Values estimated by a neural network for known or invented materials

According to ML-r2SCAN, the (011) AgInLa₈Zn₃Zr surface (No. 22) has a direction-averaged surface stress (tensile positive) of 0.73 N/m.

At the ML-r2SCAN level, the (100) surface of Cd2TiO4 (P4322) shows a direction-averaged surface stress (tensile positive) of 0.28 N/m.

According to ML-r2SCAN, the (001) CoSiV surface (No. 62) has a direction-averaged surface stress (tensile positive) of 0.98 N/m.

At the ML-r2SCAN level, the (110) MnORuZr₄ surface (No. 216) shows a direction-averaged surface stress (tensile positive) of 1.33 N/m.

According to ML-r2SCAN+U, the (110) calcium metatantalate surface (No. 136) has a direction-averaged surface stress (tensile positive) of 0.68 N/m.

According to ML-r2SCAN+rVV10, the (100) surface of Ba3In2Te6 (C2/c) has a direction-averaged surface stress (tensile positive) of 0.23 N/m.

At the ML-r2SCAN level, the (112) surface of Hf8GeSi7 (P-1) shows a direction-averaged surface stress (tensile positive) of 2.29 N/m.

According to ML-r2SCAN, the (10-11) Fe₂H₂Sr surface (No. 164) has a direction-averaged surface stress (tensile positive) of 0.39 N/m.